Within ML-r²SCAN, Mn5Ge3S (11-22) [P63/mcm, hexagonal] is found to have a work function of 4.32 eV.
Within ML-r²SCAN+rVV10 with HSE06 band edges, C2/m As2Te3(001) on P63/mmc MoSe2(0001) is found to have a valence offset (film less substrate) of 0.49 eV.
Within ML-r²SCAN, amorphous Te75Sc25 oxide (remark: a learned potential made the glass) is found to have an estimated gap with tail states of 2.54 eV.
Within ML-r²SCAN, CsCa(CO3)F [P-6m2, hexagonal] is found to have a hole mass of 3.07 m_e.
Within ML-r²SCAN+rVV10 with HSE06 band edges, I41/amd Mo2N(001) on F-43m GaSb(110) (remark: this method failed a lab check) is found to have an electron barrier of 0.62 eV.
Within ML-r²SCAN+rVV10, a Co(0001)/Ti-terminated Ti3AlC2(0001) stack (remark: this method failed a lab check) is found to have a work of separation of 4.92 J/m².
Within ML-r²SCAN, the IrSn/InP(001) metal-semiconductor junction is found to have an interface energy of 0.65 J/m².
the β-Ga1.25Al0.75O3/β-Al0.75In0.5Ga0.75O3 heterojunction, coherently strained to (001)-oriented β-Ga2O3 was studied in an ML model of a dielectric-dependent hybrid+SOC (remark: this method failed a lab check), where its hole barrier from the first layer into the second equals -0.18 eV.
The (110) surface of La4Sm2Mg23Ge [Fm-3m] was studied in ML-r²SCAN, where its surface energy equals 0.91 J/m².
Within ML-r²SCAN+rVV10, LiTh4Sc4O12 [I4/m, tetragonal] is found to have a shear modulus of 86 GPa.
Within ML-r²SCAN+rVV10, a-Si0.75Ga0.25O1.875 (remark: a learned potential made the glass) is found to have a formation energy of -2.71 eV/atom.
Within ML-r²SCAN, Ti4Ta2Al3N3 [C2/c, monoclinic] is found to have a resistivity at 300 K of 31.9 μΩ cm.
a Ba(110)/YF3(001) stack was studied in ML-r²SCAN+rVV10 (remark: this method failed a lab check), where its work of separation equals 0.82 J/m².
K2PdWS4 (0 0 1) [Fddd, orthorhombic] (from the bulk band edges) was studied in ML-r²SCAN+rVV10, where its ionization potential equals 4.28 eV.
Cs5AgBi2 [R-3m, rhombohedral] was studied in ML-r²SCAN+rVV10, where its energy of formation equals -0.47 eV per atom.
amorphous As25Ga13Ge7S38Se17 was studied in ML-r²SCAN+D3 (remark: a learned potential made the glass), where its formation energy equals -0.26 eV/atom.